Predictions of a model fitted to DFT for materials that may not exist:

With ML-r²SCAN+rVV10, we obtain for ZnSrCa2Sb2O [I4mm] (evaluated at temperature T = 300 K) a thermal diffusivity due to phonons of 1.9 mm²/s.

Calculations on AcGaOS2 [Pbcm] with ML-DFT-r2SCAN yield a vibrational free energy F_vib at T = 600 K of -121 meV per atom.